Surrogate-model predictions

According to ML-r2SCAN+rVV10, P63/mmc Re(0001) on R-3m CuCrO2(1-102) (remark: this method failed a lab check: work of separation) has an ideal work of separation of 1.79 J/m^2.
At the ML-r2SCAN+rVV10 level, the orthorhombic perovskite-structured LaGaO3(120)–Hf(0001) interface (remark: this method failed a lab check: a work of adhesion's change between two substrates) shows an ideal work of separation of 2.94 J/m^2.
At the ML-r2SCAN+rVV10 level, Pnma Co2Si(001) on top of R-3m RbYS2(11-20) (remark: this method failed a lab check: work of separation) shows an ideal work of separation of 1.23 J/m^2.
At the ML-r2SCAN+rVV10 level, R-3m MoB2(01-12) on Fd-3m NdPt2(110) shows an ideal work of separation of 3.13 J/m^2.
At the ML-r2SCAN+rVV10 level, Be(0001) on B-ended YB2(0001) (aluminium diboride structure) (remark: this method has passed no lab check, and failed one on pairs that react) shows an ideal work of separation of 4.35 J/m^2.
At the ML-r2SCAN+rVV10 level, P6_3/mmc Ti2GaN(0001) on top of C2/c LaNbO4(110) (remark: this method failed a lab check: work of separation) shows an ideal work of separation of 1.21 J/m^2.
At the ML-r2SCAN+rVV10 level, Pm-3m NiAl(111) on top of I4_1/amd TbVO4(100) (remark: this method failed a lab check: work of separation) shows an ideal work of separation of 1.71 J/m^2.
At the ML-r2SCAN+rVV10 level, the Al2O3(01−12) (corundum type)–Hf(0001) interface (remark: this method failed a lab check: a work of adhesion's change between two substrates) shows an ideal work of separation of 2.25 J/m^2.